Output of a DFT surrogate for materials that may not exist (not first-principles results).

## NiPdP$_4$ [P2$_1$/c]
ML-r2SCAN+rVV10 results
plasma frequency: 1.8 eV

## chalcopyrite AgGaTe$_2$(103) covered by rock-salt LiH(100)
ML-r2SCAN+rVV10 with HSE06 band edges results
valence offset (film less substrate): -0.6 eV

## Mg6Ni18P2CN3 [P3m1]
ML-r2SCAN meta-GGA results
remark: without LO-TO splitting
highest zone-center phonon frequency: 810 cm⁻¹

## BaTm$_6$Ge$_7$O$_{24}$(2 0 $\bar{1}$) slab [P2$_1$/m]
ML-r2SCAN meta-GGA results
surface energy: 1.1 J/m²

## SiS2 [Ibam], Al on Si's site
ML-HSE06 hybrid DFT results
remark: further charges may be stable
transition level above valence band (0/-1): 0.7 eV

## BaZnSnSe$_4$ [Pnnm]
ML-r2SCAN+rVV10 results
mean lattice thermal conductivity with one isotope of each element at 300 K by the Boltzmann equation in r2SCAN: 1.4 W/(m K)

## face-centered cubic elemental lithium, Si at infinite dilution
ML-r2SCAN meta-GGA results
heat of solution from its element: -0.7 eV

## interface between Os(0001) and lithium niobate-structured LiNbO$_3$(11$\bar{2}$0)
ML-r2SCAN+rVV10 with HSE06 band edges results
electron barrier: 1.4 eV

## Li$_2$TlPb$_3$Br$_4$F$_2$(11$\bar{2}$1) slab [P3$_2$21]
ML-r2SCAN+rVV10 results
surface energy: 0.3 J/m²

## Cu$_2$Ga$_2$SeS$_3$ [C2], hydrogen at an interstitial site, growth conditions giving the lowest defect formation energy
ML-r2SCAN with HSE06 band edges results
remark: further charges may be stable
formation energy with Fermi level in mid gap: 2.0 eV

## LaMg3As3 [Pnma]
ML-HSE06 hybrid DFT results
estimated band gap: 1.1 eV

## Li$_3$Ga$_6$Te$_{18}$Pd$_4$Au$_3$(2 1 1) slab [P4/mmm]
ML-r2SCAN meta-GGA results
surface energy: 0.3 J/m²

## Sr$_3$Mg$_2$Cu$_2$Sb$_4$ [P$\bar{3}$m1]
ML-r2SCAN+rVV10 results
shear modulus: 34 GPa

## a-Si$_{0.85}$Al$_{0.1}$Na$_{0.05}$O$_{1.875}$
ML-r2SCAN+rVV10 results
remark: a learned potential made the glass
Young's modulus: 69 GPa

## Te9Mo4IrPd [P63mc]
ML-r2SCAN meta-GGA results
resistivity at 300 K: 183 μΩ cm

## FrMgF3 [Pm-3m]
ML-r2SCAN meta-GGA results
remark: without LO-TO splitting
highest zone-center phonon frequency: 334 cm⁻¹